Estimates, from a fitted model

Columns: ML-estimated band gap energy [eV]; ML-estimated melting point [K]
orthorhombic Ag1 S7 Se2 Ta1 (No. 63) | 1.5 814
Ca3 In2 O16 P4 | 4.8 1623
monoclinic Ge1 O4 Se4 Y4 (No. 12) | 1.4 1749
CsTi0.09W1.91O6 | 3.0 1374
Te0.99Se0.01O2 | 3.6 981
Ni0.3Ca0.7O | 3.2 2299
AgAsNiS3 | 1.2 845
La4 O6 S6 Si3 | 4.2 1658
TbGa3B4O12 | 6.0 1539
rhombohedral CsSn0.1Ge0.9Br3 (No. 160) | 2.4 698
Rb1 Se2 Tl1 | 1.7 852
Cs2ZnAs2Se5 | 1.8 835
Bi3 H1 O11 Se2 | 3.5 992
RbBa0.8Pb1.2Br5 | 3.5 785
triclinic Ag1 P2 S6 Si1 (No. 2) | 2.7 883
SrC6S8 | 2.9 599
In0.58Ga1.42HgSe4 | 1.8 1140
Cu0.02Li0.98GaO2 | 4.3 1778
tetragonal Bi2GdO4F0.06Cl0.94 (No. 123) | 2.4 1424
NdSe2 | 1.0 1863
Cd1 Rh2 S4 | 1.3 1547
CsSn0.95Ge0.05Br3 | 1.8 735
Cd0.98Mg0.02Te | 1.6 1276
Ag4 Hg1 Si2 Te7 | 0.77 892